## CeSrN2 [R-3m, no. 166], (10-14) surface
ML-r2SCAN+rVV10 results
VBM depth below vacuum: 3.1 eV

## TiHf2N4 [R-3m, no. 166], (11-20) surface
ML-DFT-r2SCAN results
VBM depth below vacuum: 4.2 eV

## Al4Sc2O9 [Pbam, no. 55], (010) surface
ML-r2SCAN+rVV10 results
VBM depth below vacuum: 6.5 eV

## lanthanum pyrosilicate (La2Si2O7) [Pnma, no. 62], (100) surface
ML-DFT-r2SCAN results
VBM depth below vacuum: 6.3 eV

## Mg3O2Se [Cmc21], (130) surface
ML-DFT-r2SCAN results
VBM depth below vacuum: 5.3 eV

## lutetium orthotantalate (LuTaO4) [P-1, no. 2], (-111) surface
ML-DFT-r2SCAN results
VBM depth below vacuum: 7.1 eV

## GeNF [Pca21, no. 29], (010) surface
ML-DFT-r2SCAN results
VBM depth below vacuum: 9.0 eV

## C6H24I2N4O2 [P21/c, no. 14], (011) surface
ML-DFT-r2SCAN results
VBM depth below vacuum: 5.4 eV

## Zn3O9Se2 [P21/m, no. 11], (10-2) surface
ML-r2SCAN+rVV10 results
VBM depth below vacuum: 7.7 eV

## Ni3S2TeO12 [P2/c, no. 13], (010) surface
ML-DFT-r2SCAN results
VBM depth below vacuum: 7.3 eV

## CsSeS4 [P-1, no. 2], (10-1) surface
ML-r2SCAN+rVV10 results
VBM depth below vacuum: 4.8 eV

## InAgTeS [Cc, no. 9], (010) surface
ML-r2SCAN+rVV10 results
VBM depth below vacuum: 5.7 eV

## V2F9 [P21/c, no. 14], (010) surface
ML-r2SCAN+rVV10 results
VBM depth below vacuum: 8.6 eV

## Sn2Ga2NaCsTe6 [P2/m, no. 10], (100) surface
ML-r2SCAN+rVV10 results
VBM depth below vacuum: 3.7 eV

## LiYS2 [I-42d], (101) surface
ML-r2SCAN+rVV10 results
VBM depth below vacuum: 5.7 eV

## barium dioxide (BaO2) [Pa-3, no. 205], (100) surface
ML-DFT-r2SCAN results
VBM depth below vacuum: 3.7 eV

## Al3RhS6 [Fdd2], (110) surface
ML-DFT-r2SCAN results
VBM depth below vacuum: 6.1 eV

## Fr2BaTiSe5 [Pnma], (011) surface
ML-r2SCAN+rVV10 results
VBM depth below vacuum: 3.9 eV

## elemental sulfur (S) [P3121, no. 152], (10-10) surface
ML-r2SCAN+rVV10 results
VBM depth below vacuum: 5.8 eV

## NiBaO2 [R-3m, no. 166], (0001) surface
ML-r2SCAN+rVV10 results
VBM depth below vacuum: 1.7 eV

## NaLuGeO4 [Pnma], (101) surface
ML-r2SCAN+U results
VBM depth below vacuum: 5.2 eV

## CrYF7 [P21/c, no. 14], (110) surface
ML-DFT-r2SCAN results
VBM depth below vacuum: 8.7 eV

## HfSi11N16 [Pm, no. 6], (010) surface
ML-DFT-r2SCAN results
VBM depth below vacuum: 5.4 eV

## RhSbSe [P213, no. 198], (100) surface
ML-r2SCAN+rVV10 results
VBM depth below vacuum: 5.0 eV